Surrogate-model predictions

We ran ML-r2SCAN on the +2 state of interstitially diffusing Ag in ZrO2 (tetragonal) and found that its diffusion barrier is 1.95 eV.